Estimated by a model fitted to DFT

According to ML-predicted HSE06, the complex formed by carbon-site scandium and carbon-site selenium in 3C-carborundum has a binding energy (positive if they attract) (Fermi level at the valence band's top) of -0.82 eV.
According to ML-estimated HSE06, the complex formed by hafnium-site zirconium and iron at an interstitial site in m-hafnium dioxide (remark: shallow levels aren't counted) has a transition level above valence band (0/-1) of 5.31 eV.
At the ML-estimated HSE06 level, the complex formed by gallium-site barium and cobalt at an interstitial site in wurtzite gallium mononitride in No. 186 shows a binding energy (positive if they attract) (Fermi level at the valence band's top) of 0.45 eV.
According to estimated HSE06, the complex formed by aluminum-site lanthanum and aluminum-site silicon in wurtzite aluminium nitride has a binding energy (positive if they attract) (Fermi level at mid-gap) of 0.22 eV.
At the estimated HSE06 level, the complex formed by zirconium-site beryllium and fluorine at an interstitial site in monoclinic zirconium oxide in No. 14 shows a binding energy (positive if they attract) (Be_Zr(-2) + F_i(-1) → Be_Zr–F_i(-3)) of 0.07 eV.